Estimated by a model fitted to DFT

HfO2 (Pca21), complex of one Sr atom in place of a host Hf atom and Li occupying one Hf site at nearest-neighbour separation by estimated HSE06 → binding energy at E_F = mid-gap -0.65 eV